formula  space group  case  method  remark  result
Sr4Ga6As2Se9  P2/c  (101) surface  ML-r2SCAN+rVV10  -  valence band maximum below the vacuum level 4.69 eV
Pd₁₃As₂  P1̄  (001) slab  ML-r2SCAN meta-GGA  -  E_ads(N) from r2SCAN 0.61 eV
AgSr₂Se  Cmcm  -  ML-r2SCAN+rVV10  -  estimated E_gap 0.00 eV
a-Zr–Si–La–O (12.3 at.% Zr, 11.6 at.% Si, 11.3 at.% La and 64.8 at.% O)  -  -  ML-r2SCAN meta-GGA  a learned potential made the glass  static relative permittivity 16.6
GaLa₃O  Pm3̄m  (111) slab  ML-r2SCAN+rVV10  -  surface energy σ 1.20 J m-2
Ba2CuPt3Sb4  P-4m2  -  ML-r2SCAN+rVV10  -  unscreened plasma frequency 3.95 eV
Cd₂SrO₃  P2/m  -  an ML model of a calculation of effective masses (r2SCAN on HSE06's structure, without spin-orbit coupling)  -  avg. mh* 1.41 m₀
amorphous Ni22Nb70Zr8  -  -  ML-r2SCAN meta-GGA  a learned potential made the glass  density ρ 8.28 g cm⁻³
NiAs₂O₆  C2/m  -  ML-r2SCAN meta-GGA  without LO-TO splitting  ω_max(Γ) 762 cm^-1
C₁₂H₁₄N₂O  P2₁  (001) slab  ML-r2SCAN meta-GGA  -  valence band maximum below the vacuum level 5.15 eV
Y₃NS₃  Pnma  (100) slab, from the bulk band edges  ML-r2SCAN meta-GGA  -  valence band maximum below the vacuum level 5.19 eV
ordered ZnTe₀.₂₅Se₀.₇₅  R3m  O_Te center  ML-HSE06 hybrid DFT  further charges may be stable  (0/-) charge transition level above the VBM 1.59 eV
CuTi₂N  P6₃/mmc  (0001) slab  ML-r2SCAN meta-GGA  -  surface energy σ 1.96 J m-2
AgMn₂AsS₄  Pnn2  -  ML-r2SCAN+rVV10  -  conduction-band effective mass 1.14 m₀
NiMgLi₈  P4/nmm  -  ML-r2SCAN meta-GGA  -  estimated E_gap 0.00 eV
amorphous Sn7Se72Te21  -  -  ML-r2SCAN with HSE06's shift  a learned potential made the glass; this method failed a lab check  estimated Tauc-plot optical bandgap 0.98 eV
InPS  P213  (310) surface  ML-r2SCAN meta-GGA  -  surface energy σ 0.37 J m-2
a-La–Si–Y–O (20.9 at.% La, 13.4 at.% Si, 3 at.% Y and 62.7 at.% O)  -  -  an ML model of a learned potential  -  density ρ 5.04 g cm⁻³
Cu₃Au (111)/MoC (101̄0)  -  -  ML-r2SCAN+rVV10  this method failed a lab check  reversible work per unit area to separate the interface into two free surfaces 3.25 J m-2
YAgIr3  P21/m  -  ML-r2SCAN meta-GGA  -  unscreened plasma frequency 2.84 eV
interface of InₓGa₁₋ₓAs (x = 0.3125) with GaAs₁₋ₓSbₓ (x = 0.8125), strained to InP (001)  -  -  ML-HSE06 with spin–orbit coupling  this method failed a lab check  valence band offset (In₀.₃₁₂₅Ga₀.₆₈₇₅As relative to GaAs₀.₁₈₇₅Sb₀.₈₁₂₅) -0.60 eV
interface of GaN with InₓGa₁₋ₓP (x = 0.25), strained to In₀.₁₂₅Al₀.₈₇₅As (001)  -  -  ML-HSE06 with spin–orbit coupling  this method failed a lab check  valence band offset (GaN relative to In₀.₂₅Ga₀.₇₅P) -0.54 eV
a-Sn–Ta–In–O (16.5 at.% Sn, 12.7 at.% Ta, 2.5 at.% In and 68.4 at.% O)  -  -  ML-r2SCAN+rVV10  a learned potential made the glass  density ρ 7.17 g cm⁻³
ordered Cs₀.₅K₀.₅FeBr₄  P1̄  -  ML-r2SCAN+U+rVV10  -  hole effective mass mh* 5.5 m₀
P4̄m2 InGaP₂ (001) [zincblende (100)] deposited on Pnma GeSe (001), coincidence cell 3  -  -  ML-r2SCAN+rVV10 with HSE06 band edges  -  valence band offset (InGaP₂ relative to GeSe) -0.18 eV
NiSi2 on CdS(0001)  -  -  ML-r2SCAN with HSE06 band edges  this method failed a lab check  n-type barrier height 0.45 eV
Ti5Si3 on AlGaAs2(110)  -  -  ML-r2SCAN meta-GGA  -  interface energy 0.84 J m-2
RuPuP₄  Pbam  -  ML-r2SCAN meta-GGA  -  estimated E_gap 0.00 eV
Cr2CoPt8  C2/m  -  ML-r2SCAN meta-GGA  -  formation energy per atom -0.22 eV per atom
a-Zn–Ge–In–Sn–O (33.9 at.% Zn, 6.3 at.% Ge, 3.6 at.% In, 1.4 at.% Sn and 54.8 at.% O)  -  -  ML-r2SCAN+rVV10  a learned potential made the glass  E_form -1.62 eV per atom
La5Cr2AsS  P4/mmm  -  ML-r2SCAN+rVV10  -  estimated E_gap 0.00 eV
RhV₁₁  Immm  -  ML-r2SCAN meta-GGA  -  estimated E_gap 0.00 eV